According to ML-HSEsol, Zr10V2As5N3O30F30 in I41md has a predicted energy gap of 3.57 eV.